intermetallic Sr2NiPd4Ga3 in P-4m2 | ML-r²SCAN | saturation magnetization: 0.02 T
ZnSO4 (zinc sulfate) in Cmcm | ML-r²SCAN | Frohlich coupling strength for holes: 5
KEuS2 in R-3m | ML-r2SCAN+rVV10 | cohesive energy per atom with spin-orbit coupling (SOC): 4.3 eV atom⁻¹
thallium iron bromide (TlFeBr4) in Pnna | ML-r2SCAN+U+rVV10 shifted to the HSE06 gap | refractive index extrapolated to infinite wavelength: 2.1
intermetallic CaAgIr3 in I4mm | ML-r²SCAN | smallest intraband plasma frequency: 2.0 eV
Mg7Ag8PdAu16F48 in Fm-3m | ML-r2SCAN+U | mean vibrational frequency: 221 1/cm
Sr2Pt4GeAl3 in P-4m2 | ML-r²SCAN | Debye temperature: 197 K
titanium silver chloride (Ti2AgCl6) in P-1, at a temperature of 300 K | ML-r2SCAN+rVV10 | coherences' conductivity κC as a percentage of total lattice thermal conductivity: 16
HgMnTeO6 in P321 | ML-r2SCAN+U+rVV10 and HSE06 | ionic dielectric constant: 8
intermetallic NiIr2Pt2 in I4/mmm | ML-r²SCAN | largest atom-resolved magnetic moment: 0.9 Bohr magnetons
intermetallic Sc5TiNi6 in Immm | ML-r²SCAN | cohesive energy per atom: 4.8 eV atom⁻¹
Sr3Y3Al19P2Pt15 in P-3 | ML-r²SCAN | reflectance at 650 nm: 55 %